| compound | method | density [g/cm³] |
|---|---|---|
| amorphous aluminum silicon magnesium oxide (Al0.77Si0.18Mg0.05O1.565) | an ML model of a learned potential | 2.80 |
| amorphous As-Se-Si (29 at.% Se and 5 at.% Si, balance As) | an ML model of a learned potential | 4.26 |
| amorphous aluminum silicon scandium oxide (Si/(Al+Si+Sc) = 0.21, Sc/(Al+Si+Sc) = 0.2) | an ML model of a learned potential | 2.93 |
| amorphous titanium silicon tantalum oxide (Si/(Ti+Si+Ta) = 0.44, Ta/(Ti+Si+Ta) = 0.09) | an ML model of a learned potential | 3.41 |
| amorphous silicon magnesium oxide (Si0.84Mg0.16O1.84) | an ML model of a learned potential | 2.27 |
| amorphous Ga-S-Ge-Se (22 at.% S, 15 at.% Ge and 7 at.% Se, balance Ga) | an ML model of a learned potential | 4.37 |
| amorphous SiYON (28.5 at.% Si, 7.1 at.% Y, 58 at.% O and 6.4 at.% N) | an ML model of a learned potential | 2.89 |
| amorphous SiTaYON (16.3 at.% Si, 16 at.% Ta, 3.2 at.% Y, 38.7 at.% O and 25.8 at.% N) | an ML model of a learned potential | 5.52 |
| amorphous Sb12S67Te21 | an ML model of a learned potential | 3.65 |
| amorphous lanthanum aluminum silicon oxide (Al/(La+Al+Si) = 0.34, Si/(La+Al+Si) = 0.21) | an ML model of a learned potential | 4.55 |
| amorphous Si61La39 oxynitride with 24% N | an ML model of a learned potential | 4.33 |
| amorphous S-As (23 at.% As, balance S) | an ML model of a learned potential | 2.53 |
| amorphous strontium aluminum silicon oxide (Al/(Sr+Al+Si) = 0.42, Si/(Sr+Al+Si) = 0.15) | an ML model of a learned potential | 3.55 |
| amorphous Si70Sc30 oxide | an ML model of a learned potential | 2.56 |
| amorphous Se-Te-Si (32 at.% Te and 31 at.% Si, balance Se) | an ML model of a learned potential | 3.63 |
| amorphous aluminum strontium titanium oxide (Sr/(Al+Sr+Ti) = 0.47, Ti/(Al+Sr+Ti) = 0.04) | an ML model of a learned potential | 3.69 |